Machine-learning estimates, not calculations

zinc-blende GaSb, O at an interstitial site immediately neighbouring substitutional C on the Ga site; ML-predicted HSE06 (remark: shallow levels aren't counted); ε(+1/-1) measured down from the conduction band edge: 0.16 eV
diamond (C), Al_C-Cu_i complex; ML-predicted HSE06; fixed-charge binding energy (q = -2): -0.1 eV
monoclinic ZrO2 in P21/c, W on the Zr site beside La substituting for Zr; surrogate HSE06 (remark: shallow levels aren't counted); transition level above valence band (0/-1): 3.74 eV
beta-Ga2O3 in C2/m, Ca on Ga's site next to a vacancy of O; ML-HSE06; binding energy evaluated at the host's own trapped hole's level: 0.6 eV
HfO2 in P21/c, interstitial S diffusion, monoclinic, charge 0; surrogate r2SCAN; migration barrier: 1.78 eV
InGaZnO4 in P2/m, Ti occupying one Ga site paired with Zr at a site normally held by In at nearest-neighbour distance, an ordered alloy; ML-predicted HSE06; binding energy (positive if they attract) (Ti_Ga(+1) + Zr_In(+1) → Ti_Ga–Zr_In(+2)): -0.14 eV
SnO2 in P42/mnm, Pt migration by the interstitial mechanism, rutile, charge 0; surrogate r2SCAN; kinetic barrier to long-range diffusion: 0.83 eV
4H-SiC, -1 state of Nb on Si moving with a neighbouring V_Si; surrogate r2SCAN; kinetic barrier to long-range diffusion: 4.37 eV
MgO in Fm-3m, complex of the Ga-on-Mg substitution and the Zr-on-Mg substitution at nearest-neighbour separation; surrogate HSE06; energy lowering upon pairing, Ga_Mg(-1) + Zr_Mg(0) → Ga_Mg–Zr_Mg(-1): 0.58 eV
sinoite (Si2N2O), Cl_O-Mo_Si complex; ML-predicted HSE06 (remark: shallow levels aren't counted); -1/-2 thermodynamic level (from VBM): 5.76 eV
HfZrO4 in Pc, nearest-neighbor pair of a missing O atom and I on the O site, an ordered alloy; ML-predicted HSE06 (remark: shallow levels aren't counted); transition level above valence band (+5/+3): 0.78 eV
hexagonal La2O3, complex of the Hf_La substitutional defect and Cu occupying one La site at nearest-neighbour separation; ML-HSE06; pair binding energy for a Fermi level at mid-gap: 0.59 eV
alpha-quartz GeO2 in P3121, Ca replacing a Ge atom paired with Cu on the Ge site; ML-estimated HSE06; fixed-charge binding energy (q = -2): 0.83 eV
low quartz (SiO2), Ca_Si-F_i complex; surrogate HSE06; defect-pair binding energy for Ca_Si(+1) + F_i(+1) → Ca_Si–F_i(+2): 1.56 eV
rutile TiO2, S substituting for O paired with Si in place of one Ti atom; ML-estimated HSE06; energy lowering upon pairing, S_O(0) + Si_Ti(0) → S_O–Si_Ti(0): 0.33 eV
wurtzite AlN, first-neighbour pair formed by Sn on the Al sublattice and a single Co interstitial; ML-predicted HSE06 (remark: shallow levels aren't counted); 0/-1 ionization level above the VBM: 4.93 eV